{"compound": "rhombohedral NiGaSn (02-21)", "space_group": "R-3m", "method": "ML-r2SCAN", "vacuum work function [eV]": 4.46}